* RuAl(110) on TaSi2(0001) (C40 structure): ML-r2SCAN+rVV10 (remark: this method failed a lab check) work of adhesion (at most twice the metal's surface energy) 4.74 J/m²